ML estimates for possibly hypothetical materials (not calculations):

Task: estimate the ML-r2SCAN+rVV10 with HSE06 band edges result for Sr2Ta2O7(010) covered by Li2ZrF6(10-10).
Answer: valence offset (film less substrate) -3.09 eV

Q: What does ML-r2SCAN give for an amorphous SiO2–HfO2 dielectric stack incorporating a layer of Sn–Sr–O with cation fractions of 75% Sn and 25% Sr (remark: a learned potential made the glass; this method failed a lab check; the HfO2 is largely crystalline)?
A: The threshold shift is -0.348 V.

Task: estimate the ML-r2SCAN result for a single manganese impurity atom in omega-Ti.
Answer: heat of solution from its element 0.16 eV

Task: estimate the ML-r2SCAN+U result for K2CuP2O7 (space group C2/c).
Answer: shear modulus 20.3 GPa

Q: What does ML-r2SCAN give for La5Zn4 (space group C2/m, #12)?
A: The plasma frequency is 2.36 eV.

Q: What does ML-r2SCAN+rVV10 give for single-layer ZrS2/Pd(110)?
A: The unrelaxed work of separation is 1.80 J/m².

Q: What does ML-r2SCAN+rVV10 with HSE06 band edges give for Sb(0001) on an AlSb(110) substrate (remark: this method failed a lab check)?
A: The electron barrier is 1.00 eV.

Q: What does ML-r2SCAN+rVV10 give for amorphous Sn46W26In20Sb8 oxide (remark: a learned potential made the glass)?
A: The density is 6.57 g/cm³.